Wherever a method is named below, the value is a machine-learned estimate of what it would give, not a calculation or measurement. Some random noise has been added.

Turning to a pair of adjacent defects in silicon comprising substitutional Br on the Si site and one B atom in place of a host Si atom (remark: all defects neutral), the ML-HSE06 binding energy amounts to 2.1 eV.
Here the best-site segregation energy (interface minus semiconductor interior) for Ta at an interstitial site at the interface that Si(001) forms with amorphous AlO1.29N0.14 (remark: an idealized interface; a learned potential made the glass) is given by ML-r2SCAN as 0.01 eV.
The ML-HSE06 value of the defect-pair binding energy for a defect pair in zinc-blende ZnS with substitutional P on the Zn site next to the V_Zn defect (remark: all defects neutral) is about 4.49 eV.
ML-r2SCAN predicts the segregation energy (minimum dopant energy over interface sites minus its energy within the semiconductor) for In on a host lattice site at the interface that Si(110) forms with Au2Ga (remark: an idealized interface) to be -1.5 eV.
Going by ML-r2SCAN, the dopant segregation energy (positive if the dopant prefers the semiconductor interior to every interface site) for interstitial Pt at the interface between TiSi2 and Ge(001) (remark: an idealized interface) should be -3.33 eV.
The binding energy obtained with ML-HSE06 for a pair of adjacent defects in Al2O3 (R-3c) comprising an interstitial Ni atom and the Co interstitial (remark: all defects neutral) is 0.6 eV.
Estimated work of separation (relaxed separated slabs minus the joined interface, per unit area, with the impurity on its preferred side) for the CuAu(101)/tugarinovite-type MoO2(-101) boundary decorated with 7.4e14 Cr atoms per square centimetre (remark: not checked against measurements) (ML-r2SCAN): about 1.5 J/m2.
If you need the interfacial work of separation (both surfaces relaxed, impurity retained by the one that binds it more strongly) for MnP-type NiSi(111) covered first with 5.3e14 atoms/cm² of P and then with Bi(0001) (remark: not checked against measurements), ML-r2SCAN gives about 0.3 J/m².
The ML-HSE06 functional places the defect-pair binding energy for the nearest-neighbour configuration of H substituting for Ge and one Hf atom in an interstitial position in SiGe (F-43m) (remark: all defects neutral) at 2.9 eV.
This section concerns the complex formed when the Al interstitial joins a cluster of one In substituted next to a vacancy in Ge (Fd-3m) (remark: all defects neutral), whose binding energy of the added interstitial in ML-HSE06 is 4.43 eV.
In the ML-r2SCAN description of an extra C atom between lattice sites placed at the amorphous Sc0.9Si0.1O1.55-on-Ge(001) interface (remark: an idealized interface; a learned potential made the glass), the bulk-to-interface transfer energy (dopant energy at the best interface site minus that in the semiconductor) is -1.41 eV.
Note on Te occupying one As site and Zn at an interstitial site in adjacent positions in the InGaAs2 (P-4m2) lattice (remark: all defects neutral): defect-pair binding energy with ML-HSE06 is 0.1 eV.
For substitutional Mg at the interface that SiGe(001) forms with LuSi (remark: an idealized interface), the interfacial dopant segregation energy expected from ML-r2SCAN is -1.7 eV.
According to ML-HSE06, the pairing energy (isolated neutral defects minus neutral pair, positive if bound) for SiGe (F-43m) containing Cu at a site normally held by Ge and an extra Cu atom between lattice sites as nearest neighbours equals 1.39 eV.
Based on ML-HSE06, the neutral binding energy (referenced to the two isolated neutral defects, positive if pairing is favoured) for the Cl_i defect and a single B interstitial on neighbouring sites in α-Al2O3 is estimated at 7.10 eV.
